Surrogate-model predictions

Q: What does ML-HSE06 give for a Mg–W defect pair (Mg_Si–W_Si) in sinoite (Si₂N₂O) (remark: shallow levels aren't counted)?
A: The (0/−) charge transition level above the VBM is 3.55 eV.

Task: estimate the surrogate HSE06 result for a Ti–Ti defect pair (Ti_Zr–Ti_Zr) in monoclinic ZrO₂ (P2₁/c, monoclinic) (remark: shallow levels aren't counted).
Answer: (2+/+) charge transition level above the VBM 0.25 eV